Surrogate-model predictions

gallium nitride (GaN), complex of vanadium at an interstitial site and Ca substituting for Ga
functional: surrogate HSE06 hybrid DFT
remark: shallow levels aren't counted
transition level below conduction band (+2/+1): 1.38 eV

indium phosphide (InP), complex of F at an interstitial site and B substituting for In
functional: ML-HSE06 hybrid DFT
remark: shallow levels aren't counted
transition level below conduction band (0/-1): 0.8 eV

hexagonal La2O3 (P-3m1), Ag on La's site next to C on La's site
functional: estimated HSE06 hybrid DFT
remark: shallow levels aren't counted
transition level below conduction band (+1/0): 4.06 eV

alpha-quartz SiO2 (P3221), Ga on O's site next to interstitial H
functional: ML-predicted HSE06 hybrid DFT
remark: shallow levels aren't counted
transition level below conduction band (+2/+1): 5.52 eV